Values estimated by a neural network for real and hypothetical materials

Calculations on Ge3H5Br5O2S (P21/c) with ML-r²SCAN+rVV10 shifted to the HSE06 gap yield an estimated onset above band gap of 0.10 eV.
Calculations on V3Nb20Ti (C2/m) with ML-r2SCAN meta-GGA yield an elastic constant (C66) of 29 GPa.